* a-Ta0.58Si0.3Ca0.12O2.17: ML-r²SCAN with HSE06's shift (remark: a learned potential made the glass; this method failed a lab check) estimated E_g (Tauc) 4.93 eV
* GaN(000-1)–Au5Sn interface: ML-r²SCAN with HSE06 band edges (remark: this method failed a lab check) electron injection barrier 1.48 eV
* LaMg3AsTe2Se in R3m, no. 160: ML-r²SCAN+rVV10 shear modulus 18.7 GPa
* InRb4AsBr12 in P-1, no. 2: ML-HSE06 estimated E_gap 1.21 eV
* Hf in P63/mmc, dilute Co solute: ML-r2SCAN enthalpy of solution from the pure element 1.07 eV
* ZnCu2GeI3S in Cm, no. 8: ML-HSE06 with spin-orbit coupling where it matters, averaged at 300 K, over all directions direction-averaged hole mass from HSE06 0.68 m₀
* Ba2CaO6H6 in P-1, no. 2: ML-HSE06 optical dielectric constant 2.83
* Cd5GdNaFr2I14 in Pmm2, no. 25: ML-r²SCAN+rVV10 CBM effective mass 1.18 m₀